| compound | symmetry | case | method | result |
|---|---|---|---|---|
| lithium persulfide | P63/mmc, no. 194 | 300 K | ML-r2SCAN+rVV10 | c-axis phonon thermal conductivity k_ph 2.63 W/m·K |
| YTmPbSe4 | P-4m2, no. 115 | - | ML-r2SCAN+rVV10 shifted to the HSE06 gap | static refractive index n(0) 2.91 |